Surrogate-model predictions

{"compound": "hexagonal GaN", "system": "vacancy of Ga next to interstitial Li", "method": "ML-predicted HSE06", "remark": "shallow levels aren't counted", "charge transition level (0/-1) below the conduction band minimum [eV]": 2.15}